| Crystal | Functional | Remark | Result |
|---|---|---|---|
| junction between In₀.₅Ga₀.₅As₀.₉₃₇₅Sb₀.₀₆₂₅ and AlₓGa₁₋ₓSb (x = 0.0625), (001) orientation, at the in-plane lattice constant of InP | ML-HSE06 with spin–orbit coupling | this method failed a lab check | Ec(Al₀.₀₆₂₅Ga₀.₉₃₇₅Sb) - Ec(In₀.₅Ga₀.₅As₀.₉₃₇₅Sb₀.₀₆₂₅) 0.86 eV |
| junction between In₀.₅₆₂₅Al₀.₃₁₂₅Ga₀.₁₂₅As and GaAs, (001) orientation, at the in-plane lattice constant of In₀.₁₂₅Ga₀.₈₇₅As | ML-HSE06 with spin–orbit coupling | this method failed a lab check | Ec(GaAs) - Ec(In₀.₅₆₂₅Al₀.₃₁₂₅Ga₀.₁₂₅As) 0.08 eV |
| junction between AlₓGa₁₋ₓSb (x = 0.125) and GaSb, (001) orientation, at the in-plane lattice constant of In₀.₁₂₅Al₀.₈₇₅Sb | ML-HSE06 with spin–orbit coupling | this method failed a lab check | Ec(GaSb) - Ec(Al₀.₁₂₅Ga₀.₈₇₅Sb) -0.07 eV |
| junction between InₓGa₁₋ₓAs (x = 0.4375) and InₓGa₁₋ₓP (x = 0.3125), (001) orientation, at the in-plane lattice constant of InP | ML-HSE06 with spin–orbit coupling | this method failed a lab check | Ec(In₀.₃₁₂₅Ga₀.₆₈₇₅P) - Ec(In₀.₄₃₇₅Ga₀.₅₆₂₅As) 0.51 eV |
| junction between AlAs₁₋ₓPₓ (x = 0.5) and InₓAl₁₋ₓAs (x = 0.25), (001) orientation, at the in-plane lattice constant of GaAs | ML-HSE06 with spin–orbit coupling | this method failed a lab check | Ec(In₀.₂₅Al₀.₇₅As) - Ec(AlAs₀.₅P₀.₅) 0.30 eV |
| junction between InₓGa₁₋ₓP (x = 0.3125) and Hg₀.₁₂₅Mg₀.₈₇₅S₀.₉₃₇₅Te₀.₀₆₂₅, (001) orientation, at the in-plane lattice constant of GaAs | ML-HSE06 with spin–orbit coupling | this method failed a lab check | Ec(Hg₀.₁₂₅Mg₀.₈₇₅S₀.₉₃₇₅Te₀.₀₆₂₅) - Ec(In₀.₃₁₂₅Ga₀.₆₈₇₅P) -0.21 eV |
| junction between Zn₀.₄₃₇₅Mg₀.₅₆₂₅S₀.₃₁₂₅Se₀.₆₈₇₅ and Si₀.₂₅Ge₀.₆₈₇₅Sn₀.₀₆₂₅, (001) orientation, at the in-plane lattice constant of Ge | ML-HSE06 with spin–orbit coupling | this method failed a lab check | Ec(Si₀.₂₅Ge₀.₆₈₇₅Sn₀.₀₆₂₅) - Ec(Zn₀.₄₃₇₅Mg₀.₅₆₂₅S₀.₃₁₂₅Se₀.₆₈₇₅) -0.15 eV |
| junction between AlₓGa₁₋ₓAs (x = 0.125) and AlP, (110) orientation, at the in-plane lattice constant of GaAs | ML-HSE06 with spin–orbit coupling | this method failed a lab check | Ec(AlP) - Ec(Al₀.₁₂₅Ga₀.₈₇₅As) -0.29 eV |
| Hg0.25Zn0.75S0.125Te0.875/AlAs0.5Sb0.5 on InP(001) | ML-HSE06 with spin–orbit coupling | this method failed a lab check | Ec(AlAs₀.₅Sb₀.₅) - Ec(Hg₀.₂₅Zn₀.₇₅S₀.₁₂₅Te₀.₈₇₅) 0.23 eV |
| junction between GaSb and In₀.₅Al₀.₃₇₅Ga₀.₁₂₅As₀.₇₅Sb₀.₂₅, (001) orientation, at the in-plane lattice constant of In₀.₇₅Al₀.₂₅As | ML-HSE06 with spin–orbit coupling | this method failed a lab check | Ec(In₀.₅Al₀.₃₇₅Ga₀.₁₂₅As₀.₇₅Sb₀.₂₅) - Ec(GaSb) -0.46 eV |
| junction between In₀.₀₆₂₅Al₀.₁₂₅Ga₀.₈₁₂₅As₀.₃₁₂₅Sb₀.₆₈₇₅ and Cd₀.₆₈₇₅Mg₀.₃₁₂₅S₀.₉₃₇₅Te₀.₀₆₂₅, (001) orientation, at the in-plane lattice constant of GaSb | ML-HSE06 with spin–orbit coupling | this method failed a lab check | Ec(Cd₀.₆₈₇₅Mg₀.₃₁₂₅S₀.₉₃₇₅Te₀.₀₆₂₅) - Ec(In₀.₀₆₂₅Al₀.₁₂₅Ga₀.₈₁₂₅As₀.₃₁₂₅Sb₀.₆₈₇₅) -0.09 eV |
| In0.0625Ga0.9375As0.1875P0.8125/Al0.1875Ga0.8125P on GaP(001) | ML-HSE06 with spin–orbit coupling | this method failed a lab check | Ec(Al₀.₁₈₇₅Ga₀.₈₁₂₅P) - Ec(In₀.₀₆₂₅Ga₀.₉₃₇₅As₀.₁₈₇₅P₀.₈₁₂₅) -0.07 eV |
| junction between ZnₓCd₁₋ₓSe (x = 0.0625) and In₀.₆₂₅Al₀.₃₇₅As₀.₅Sb₀.₅, (001) orientation, at the in-plane lattice constant of GaSb | ML-HSE06 with spin–orbit coupling | this method failed a lab check | Ec(In₀.₆₂₅Al₀.₃₇₅As₀.₅Sb₀.₅) - Ec(Zn₀.₀₆₂₅Cd₀.₉₃₇₅Se) 0.48 eV |
| junction between GaAs and In₀.₁₈₇₅Al₀.₈₁₂₅As₀.₅₆₂₅Sb₀.₄₃₇₅, (001) orientation, at the in-plane lattice constant of ZnSe | ML-HSE06 with spin–orbit coupling | this method failed a lab check | Ec(In₀.₁₈₇₅Al₀.₈₁₂₅As₀.₅₆₂₅Sb₀.₄₃₇₅) - Ec(GaAs) 0.06 eV |
| junction between InₓGa₁₋ₓP (x = 0.3125) and InₓAl₁₋ₓAs (x = 0.0625), (001) orientation, at the in-plane lattice constant of GaAs | ML-HSE06 with spin–orbit coupling | this method failed a lab check | Ec(In₀.₀₆₂₅Al₀.₉₃₇₅As) - Ec(In₀.₃₁₂₅Ga₀.₆₈₇₅P) -0.11 eV |
| junction between AlAs₁₋ₓSbₓ (x = 0.3125) and ZnₓCd₁₋ₓTe (x = 0.4375), (001) orientation, at the in-plane lattice constant of ZnTe | ML-HSE06 with spin–orbit coupling | this method failed a lab check | Ec(Zn₀.₄₃₇₅Cd₀.₅₆₂₅Te) - Ec(AlAs₀.₆₈₇₅Sb₀.₃₁₂₅) 0.19 eV |